| crystal | space group | case | theory | remark | result |
|---|---|---|---|---|---|
| Al3AsP4S | P1, No. 1 | Vac_Al | ML-r2SCAN with HSE06 band edges | further charges may be stable | acceptor level (0/1-) above Ev 0.88 eV |
| W52B27Ti11Hf10 amorphous alloy | - | - | ML-DFT-r2SCAN | a learned potential made the glass | ΔEf -0.01 eV/atom |
| Zr2Si3Sb | Cmcm | - | ML-DFT-r2SCAN | - | ΔHf -0.64 eV/atom |
| C15H14ClN3O5 | P-1 | - | ML-r2SCAN+rVV10 | - | bulk modulus K 14.5 GPa |
| In4La3Nb2Sn3Zr5 | P1, No. 1 | - | ML-DFT-r2SCAN | - | G 37.0 GPa |
| CuNiO2 | I4/mmm, No. 139 | - | ML-r2SCAN+U | - | bulk modulus K 183 GPa |
| a-As44Te26Sb21Ge9 | - | - | ML-r2SCAN+D3 | a learned potential made the glass | formation energy E_f 0.07 eV/atom |
| TiO2 (101) (rutile type)–Pd (111) interface | - | - | ML-r2SCAN+rVV10 with HSE06 band edges | - | φBn 0.84 eV |